crystalline Ta3MoN4 on amorphous Al2O3 / ML-r2SCAN (remark: a learned potential made the glass; this method failed a lab check) / effective work function: 5.09 eV
In2TeS2 in No. 109 / ML-r2SCAN / mean lattice thermal conductivity with one isotope of each element at 300 K by the Boltzmann equation in r2SCAN: 1.72 W/(m K)
fcc Ga, dilute Sn impurity / ML-r2SCAN / heat of solution from its element: 0.76 eV
In0.4375Ga0.5625P/GaAs0.125P0.875 heterojunction, pseudomorphic on GaAs0.125P0.875(001) / ML-HSE06 with spin–orbit coupling (remark: this method failed a lab check) / electron barrier from the first layer into the second: 0.10 eV
Ta4Ti6Nb5Sn2Ge3 in No. 74 / ML-PBEsol / shear modulus: 59 GPa
Ce5Pa6Ta4O35 in No. 166 / ML-r2SCAN / electron effective mass: 29 m_e
bilayer HfNBr (group 59) / ML-r²SCAN+rVV10 (remark: this method failed a lab check) / work of separation: 0.254 J/m²
BaIn12O19 in No. 194, neutral In vacancy, under indium-rich conditions / ML-r2SCAN / formation energy: 7.90 eV
CrScO2(01-18) slab in No. 166 / ML-r2SCAN / adsorption energy of HCOO by r2SCAN: -3.08 eV
VAs2(001) slab in No. 12 / ML-r²SCAN+rVV10 / work function: 5.21 eV
Zn9Pd7O21 in No. 167 / ML-HSE06 / estimated band gap: 0.17 eV
La9ScSn2 in No. 123 / ML-r2SCAN / estimated band gap: 0.00 eV
Li2FeCoAg2S4(001) slab in No. 25, from the bulk band edges / ML-r2SCAN / ionization potential: 4.67 eV
a-Al–Si–B (51 at.% Al, 20 at.% Si and 29 at.% B) / ML-r2SCAN (remark: a learned potential made the glass) / density: 3.48 g/cm³
LaVB4 in No. 191 / ML-r2SCAN / plasma frequency: 3.93 eV
β-Al1.25In0.5Ga0.25O3/β-Al1.5Ga0.5O3 heterojunction, pseudomorphic on β-Ga2O3(010) / an ML model of a dielectric-dependent hybrid with spin–orbit coupling (remark: this method failed a lab check) / electron barrier from the first layer into the second: 1.07 eV